ML estimates for real and hypothetical materials:

| Compound | Symmetry | Case | Functional | Result |
|---|---|---|---|---|
| Gd$_{8}$TaNb$_{7}$O$_{32}$ | C2 | for T = 300 K | ML-r²SCAN | lattice contribution to thermal conductivity in the isotopically pure limit 2.66 W m⁻¹ K⁻¹ |
| Cs4K2BiAs | P-6m2 | temperature: 300 | ML-r²SCAN+rVV10 | mean κ$_{lat}$ at 300 K with no phonon–isotope scattering (r2SCAN phonon BTE) 0.39 W m⁻¹ K⁻¹ |
| Zn$_{3}$In$_{2}$Se$_{6}$ | R3 | - | ML-r²SCAN+rVV10 | mean κ$_{lat}$ at 300 K with no phonon–isotope scattering (r2SCAN phonon BTE) 4.4 W m⁻¹ K⁻¹ |
| ThOBr$_{2}$ | R3m | temperature: 300 | ML-r²SCAN+rVV10 | mean κ$_{lat}$ at 300 K with no phonon–isotope scattering (r2SCAN phonon BTE) 6.4 W m⁻¹ K⁻¹ |
| gallium orthoniobate | I4$_{1}$md | for T = 300 K | ML-r²SCAN | lattice contribution to thermal conductivity in the isotopically pure limit 4.5 W m⁻¹ K⁻¹ |
| PbMgSe2 | R-3m | at 300 K | ML-r²SCAN | lattice contribution to thermal conductivity in the isotopically pure limit 1.34 W m⁻¹ K⁻¹ |
| K2TiO2S | Cmcm | - | ML-r²SCAN | mean κ$_{lat}$ at 300 K with no phonon–isotope scattering (r2SCAN phonon BTE) 2.62 W m⁻¹ K⁻¹ |
| Ca$_{2}$ZnAsH$_{4}$N$_{5}$ | P2$_{1}$/m | for T = 300 K | ML-r²SCAN+rVV10 | lattice contribution to thermal conductivity in the isotopically pure limit 3.3 W m⁻¹ K⁻¹ |